Surrogate-model predictions

cubic TiW(110) [bcc (110)] grown on rhombohedral RbNdS2(10-14); estimated r²SCAN+rVV10 (remark: this method failed a lab check: work of separation); ideal work of separation: 1.27 J/m^2
R-3m YOF(0001) on C2221 Y3TaO7(110); estimated r²SCAN+rVV10; ideal work of separation: 1.64 J/m^2
hexagonal C(0001) grown on cubic LaPt2(111); estimated r²SCAN+rVV10; ideal work of separation: 0.79 J/m^2
trigonal Ta2C(01-11) grown on tetragonal Zr3Te(101); estimated r²SCAN+rVV10; ideal work of separation: 3.17 J/m^2